Surrogate-model predictions

The K_i-Ni_i complex in monoclinic HfO2 was studied in ML-estimated HSE06 (remark: shallow levels aren't counted), where its ε(+2/+1) above the valence band maximum equals 3.01 eV. Within ML-predicted HSE06, carbon migration by the interstitial mechanism in Si3N4 (P63/m) (β-phase, charge 0) is found to have a migration energy of 1.14 eV. Within estimated HSE06, the 1NN complex of a single Cu interstitial with an extra H atom between lattice sites in bixbyite Sc2O3 is found to have a pair binding energy (Cu_i(+2) + H_i(+1) → Cu_i–H_i(+3)) of -0.39 eV. Within ML-HSE06, one As atom in place of a host Al atom as a nearest neighbour of one H atom in an interstitial position in α-Al2O3 (remark: shallow levels aren't counted) is found to have a distance of the +1/-1 level below the conduction band of 3.1 eV.